These calculated values have been blurred a little, so none is exact

| Crystal | Symmetry | System | Functional | Remark | Result |
|---|---|---|---|---|---|
| cubic Y2O3 | Ia-3 | Hf on Y's site next to interstitial O | approximate HSE06 hybrid DFT | - | (1+/1-) defect level above the top of the valence band 1.93 eV |
| o-HfO₂ | Pca2₁, No. 29 | nearest-neighbor Si_Hf–V_O pair | approximate HSE06 hybrid DFT | - | Eb for Si_Hf⁰ + V_O¹⁺ → (Si_Hf-V_O)¹⁺ (> 0 is attractive) 1.17 eV |
| theta-Al₂O₃ | - | nearest-neighbor V_Al–Hᵢ pair | approximate HSE06 hybrid DFT | v_Al–H_i(-4) may not be converged; v_Al(-3) may not be converged | Eb for EF at the CBM (> 0 is attractive) -0.91 eV |
| MgO | Fm-3m | B on Mg's site next to a vacancy of O | approximate HSE06 hybrid DFT | B_Mg–v_O can rearrange into a lower defect | Eb for B_Mg⁰ + V_O⁰ → (B_Mg-V_O)⁰ (> 0 is attractive) 0.85 eV |